Machine-learning estimates for real and hypothetical materials (not calculations).

At the ML-r2SCAN with HSE06 band edges level, the point defect S_As in VRuAs (F4̄3m, cubic) (remark: further charges may be stable) shows a (0/-1) thermodynamic transition level above the valence band edge of 1.14 eV.

At the ML-r2SCAN with HSE06 band edges level, the point defect N_O in ZnTiO₃ (R3c, rhombohedral) (remark: further charges may be stable) shows a (0/-1) thermodynamic transition level above the valence band edge of 1.64 eV.